Surrogate-model predictions for known or invented materials (not first-principles results).

compound  space group  theory  remark  result
Sc6Si10O29  P-1  ML-r2SCAN meta-GGA  -  static dielectric constant 9
Sb-doped Ni at 900 K  -  ML-r2SCAN meta-GGA  -  free energy of segregation to grain boundaries -0.7 eV
amorphous SiO$_2$/HfO$_2$ stack with an oxide layer whose cations are 75% niobium and 25% scandium  -  ML-r2SCAN meta-GGA  a learned potential made the glass; this method failed a lab check; the HfO2 is largely crystalline  threshold shift -0.14 V
Sb$_3$Ga$_3$SiS$_8$  P$\bar{1}$  ML-r2SCAN+rVV10  -  bulk modulus 25 GPa